1. KNbO3/CaTiO3 heterostructure, strained to SrTiO3 (001): an ML model of a dielectric-dependent hybrid + spin-orbit coupling (remark: this method failed a lab check) CBM of CaTiO3 relative to KNbO3 0.93 eV
2. Li6MnGa2Se7 (space group Imm2, orthorhombic): ML-r²SCAN and HSE06 static relative permittivity 7.6
3. TiN (001) deposited on ZrO2 (101) (tetragonal zirconia type): ML-r²SCAN+rVV10 (remark: this method failed a lab check) interface separation energy 1.45 J/m^2
4. Nb4C2PS (space group P-6m2, hexagonal), (0001) facet: ML-RPBE RPBE adsorption energy of O -1.24 eV
5. VPd7 (space group I4/mmm, tetragonal): ML-DFT-r2SCAN estimated band gap Eg 0.00 eV
6. Co (0001) deposited on HfO2 (111) (baddeleyite type): ML-r²SCAN+rVV10 (remark: this method failed a lab check) interface separation energy 1.36 J/m^2
7. BaSr5Se3S3 (space group C2/m), Ba migration by the vacancy mechanism, charge: 2, path: the easiest: ML-HSE06 on a learned potential's paths migration energy ΔEm 2.03 eV
8. Fr10Sn(PO4)4 (space group P-4m2, tetragonal): ML-DFT-HSE06 estimated band gap Eg 3.85 eV
9. Zn0.8125Mg0.1875O/Mg0.25Cd0.125Zn0.625O heterostructure, strained to Al0.5625Ga0.4375N (0001): ML-HSE06 + spin-orbit coupling (remark: this method failed a lab check) CBM of Mg0.25Cd0.125Zn0.625O relative to Mg0.1875Zn0.8125O -0.28 eV
10. Y2C (0001) [R-3m] contact on CaP (10-10) [P-62m]: ML-r²SCAN+rVV10 with HSE06 band edges (remark: this method failed a lab check) n-SBH 0.15 eV
11. spinel MgSc2Te4: ML-DFT-r2SCAN heat of formation -1.33 eV per atom
12. Pd7As2 (space group P21/c), Pd and As on each other's sites, charge: 0: ML-DFT-r2SCAN formation energy of a close antisite pair 1.74 eV
13. amorphous SiO2/HfO2 stack with an oxide layer whose cations are 50% europium and 50% gallium: ML-DFT-r2SCAN (remark: a learned potential made the glass; this method failed a lab check; the HfO2 is largely crystalline) Vt shift -0.220 V
14. Au3Zr–a-Al2O3 interface: ML-DFT-r2SCAN (remark: a learned potential made the glass) unrelaxed work of separation 1.37 J/m^2
15. monolayer h-BN on NiAl(110): ML-r²SCAN+rVV10 with HSE06 band edges (remark: this method failed a lab check) n-SBH 3.43 eV
16. Cs2KSb (space group P63/mmc), Sb vacancy: ML-DFT-HSE06 (remark: further charges may be stable) (+/0) CTL above the VBM 1.03 eV